film of trigonal MgCl2(0001) on monoclinic InGa3N4(010) [wurtzite (11-20)] by ML-r2SCAN+rVV10 with HSE06 band edges -> valence band lineup (MgCl2 measured from InGa3N4) -3.20 eV
film of tetragonal Ga2Te5(100) on trigonal Pd3P2S8(0001) by ML-r2SCAN+rVV10 with HSE06 band edges -> valence band lineup (Ga2Te5 measured from Pd3P2S8) 1.12 eV
film of cubic CsH(111) on tetragonal CuInSe2(110) by ML-r2SCAN+rVV10 with HSE06 band edges -> valence band lineup (CsH measured from CuInSe2) 0.23 eV
film of tetragonal Ba4Sb2O(001) on orthorhombic YCuS2(100) by ML-r2SCAN+rVV10 with HSE06 band edges -> valence band lineup (Ba4Sb2O measured from YCuS2) 1.72 eV
film of ferroelectric orthorhombic ZrO2(110) on Ba2Si(100) (Pnma) by ML-r2SCAN+rVV10 with HSE06 band edges -> valence band lineup (ZrO2 measured from Ba2Si) -4.34 eV
film of scheelite-type CaZnF4(001) on orthorhombic Ta3N5(001) by ML-r2SCAN+rVV10 with HSE06 band edges -> valence band lineup (CaZnF4 measured from Ta3N5) -4.56 eV
film of tetragonal LaOF(001) on ferroelectric orthorhombic ZrO2(210) by ML-r2SCAN+rVV10 with HSE06 band edges -> valence band lineup (LaOF measured from ZrO2) 0.45 eV
film of cubic AgBr(100) on c-BN(110) by ML-r2SCAN+rVV10 with HSE06 band edges -> valence band lineup (AgBr measured from BN) 1.90 eV
film of tetragonal Cs2HgO2(001) on cubic InAs(100) by ML-r2SCAN+rVV10 with HSE06 band edges -> valence band lineup (Cs2HgO2 measured from InAs) -1.61 eV
film of tetragonal KN3(100) on rhombohedral Bi2Te2S(0001) by ML-r2SCAN+rVV10 with HSE06 band edges -> valence band lineup (KN3 measured from Bi2Te2S) -0.86 eV
film of trigonal CaCd2As2(0001) on hexagonal CaAgP(10-10) by ML-r2SCAN+rVV10 with HSE06 band edges -> valence band lineup (CaCd2As2 measured from CaAgP) -0.68 eV
film of tetragonal ZnGa2S4(100) on hexagonal BeO(10-10) by ML-r2SCAN+rVV10 with HSE06 band edges -> valence band lineup (ZnGa2S4 measured from BeO) 0.38 eV
film of rhombohedral RbTbSe2(0001) on hexagonal BaAgSb(10-10) by ML-r2SCAN+rVV10 with HSE06 band edges (remark: 4f levels left out) -> valence band lineup (RbTbSe2 measured from BaAgSb) -0.19 eV
I4/mmm Dy2O2Te(101) on Fm-3m PbSe(100), fit 2 by ML-r2SCAN+rVV10 with HSE06 band edges (remark: 4f levels left out) -> valence band lineup (Dy2O2Te measured from PbSe) 0.05 eV
film of monoclinic ScTaO4(110) on wurtz-stannite Cu2CdSiSe4(010) by ML-r2SCAN+rVV10 with HSE06 band edges -> valence band lineup (ScTaO4 measured from Cu2CdSiSe4) -2.89 eV
film of cubic Rb2O(111) on tetragonal Bi2OS2(001) by ML-r2SCAN+rVV10 with HSE06 band edges -> valence band lineup (Rb2O measured from Bi2OS2) 0.82 eV
film of PbFCl-type BaHCl(101) on trigonal Se(10-10) by ML-r2SCAN+rVV10 with HSE06 band edges -> valence band lineup (BaHCl measured from Se) -1.03 eV
film of β-BeO2H2(001) on monoclinic Ba2ZnO3(001) by ML-r2SCAN+rVV10 with HSE06 band edges -> valence band lineup (BeO2H2 measured from Ba2ZnO3) -1.99 eV
film of rhombohedral TlSbTe2(10-14) on rhombohedral Sr2NI(11-20), fit 2 by ML-r2SCAN+rVV10 with HSE06 band edges -> valence band lineup (TlSbTe2 measured from Sr2NI) 0.96 eV
film of hexagonal AlN(10-10) on cubic Si(100) by ML-r2SCAN+rVV10 with HSE06 band edges -> valence band lineup (AlN measured from Si) -2.84 eV
P4/nmm NdSF(001) on P63/mmc BaAgP(10-10) by ML-r2SCAN+rVV10 with HSE06 band edges (remark: 4f levels left out) -> valence band lineup (NdSF measured from BaAgP) -2.47 eV
film of antifluorite K2Te(111) on cubic CoCr2O4(111) by ML-r2SCAN+rVV10 with HSE06 band edges -> valence band lineup (K2Te measured from CoCr2O4) 0.29 eV
film of cubic BaF2(111) on rhombohedral Ba3Nb2O8(01-12) by ML-r2SCAN+rVV10 with HSE06 band edges -> valence band lineup (BaF2 measured from Ba3Nb2O8) -2.08 eV
film of wurtz-stannite Cu2HgSiS4(010) on rhombohedral GeSb2Te4(0001) by ML-r2SCAN+rVV10 with HSE06 band edges -> valence band lineup (Cu2HgSiS4 measured from GeSb2Te4) -1.14 eV
film of rhombohedral Bi2Se3(0001) on monoclinic Ag2SiS3(001) by ML-r2SCAN+rVV10 with HSE06 band edges -> valence band lineup (Bi2Se3 measured from Ag2SiS3) -0.10 eV
film of cuprite Cu2O(110) on rhombohedral TlErS2(0001) by ML-r2SCAN+rVV10 with HSE06 band edges (remark: 4f levels left out) -> valence band lineup (Cu2O measured from TlErS2) -0.10 eV
film of fluorite CaF2(110) on ferroelectric orthorhombic HfO2(110) by ML-r2SCAN+rVV10 with HSE06 band edges -> valence band lineup (CaF2 measured from HfO2) -2.79 eV
Fm-3m CsF(100) on I4/mmm Rb2HgO2(001) by ML-r2SCAN+rVV10 with HSE06 band edges -> valence band lineup (CsF measured from Rb2HgO2) -2.55 eV
film of cubic CeO2(110) on CdSb-type ZnAs(010) by ML-r2SCAN+rVV10 with HSE06 band edges -> valence band lineup (CeO2 measured from ZnAs) -2.58 eV
film of rhombohedral GaF3(0001) on cubic SiC2N4(111) by ML-r2SCAN+rVV10 with HSE06 band edges -> valence band lineup (GaF3 measured from SiC2N4) -4.50 eV
film of cubic KMgF3(100) on cubic Ge(110), fit 2 by ML-r2SCAN+rVV10 with HSE06 band edges -> valence band lineup (KMgF3 measured from Ge) -4.77 eV
film of orthorhombic SiSe2(010) on cubic SrSe(100) by ML-r2SCAN+rVV10 with HSE06 band edges -> valence band lineup (SiSe2 measured from SrSe) -1.41 eV